{"compound": "Gd6MgO12", "space_group": "P-6", "method": "ML-r2SCAN and HSE06", "total (electronic + ionic) dielectric constant": 17}
{"compound": "KRbSiF6", "space_group": "R3c, rhombohedral", "method": "ML-r2SCAN meta-GGA", "total (electronic + ionic) dielectric constant": 5.2}
{"compound": "CuGaTeO6", "space_group": "P4_2nm, tetragonal", "method": "ML-PBEsol+U", "total (electronic + ionic) dielectric constant": 18}
{"compound": "Na2BaU2O7", "space_group": "I4/mmm, tetragonal", "method": "ML-r2SCAN+U, with HSE06's ε∞", "total (electronic + ionic) dielectric constant": 18}
{"compound": "NaAgO2", "space_group": "P21/c", "method": "ML-r2SCAN meta-GGA", "total (electronic + ionic) dielectric constant": 10}
{"compound": "SnAs2O6", "space_group": "C2/m, monoclinic", "method": "ML-r2SCAN+U and HSE06", "total (electronic + ionic) dielectric constant": 21}
{"compound": "Mn3InAlSe6", "space_group": "R3, rhombohedral", "method": "ML-r2SCAN meta-GGA", "total (electronic + ionic) dielectric constant": 10}
{"compound": "Ba12Sn6Zr5TiO36", "space_group": "P-3m1, trigonal", "method": "ML-r2SCAN meta-GGA", "total (electronic + ionic) dielectric constant": 30}
{"compound": "H12C12S3N2", "space_group": "Pc", "method": "ML-r2SCAN meta-GGA", "total (electronic + ionic) dielectric constant": 4.1}
{"compound": "CsVWO6", "space_group": "Ima2, orthorhombic", "method": "ML-r2SCAN and HSE06", "total (electronic + ionic) dielectric constant": 30}
{"compound": "ScTaVMoO10", "space_group": "P4/n, tetragonal", "method": "ML-r2SCAN+U+rVV10 and HSE06", "total (electronic + ionic) dielectric constant": 17}
{"compound": "Rb2Ca2Cd2BCl13", "space_group": "C2/c, monoclinic", "method": "ML-r2SCAN and r2SCAN+rVV10", "total (electronic + ionic) dielectric constant": 6.5}
{"compound": "Ba2CaTeO6", "space_group": "I4/m, tetragonal", "method": "ML-r2SCAN meta-GGA", "total (electronic + ionic) dielectric constant": 17}
{"compound": "Ba2Bi2O5", "space_group": "Ima2, orthorhombic", "method": "ML-r2SCAN meta-GGA", "total (electronic + ionic) dielectric constant": 24}
{"compound": "Ca2ZnMoN4", "space_group": "Pmn2_1, orthorhombic", "method": "ML-r2SCAN meta-GGA", "total (electronic + ionic) dielectric constant": 12}
{"compound": "Ca3Zr2W2O12", "space_group": "P1, triclinic", "method": "ML-r2SCAN+U, with HSE06's ε∞", "total (electronic + ionic) dielectric constant": 31}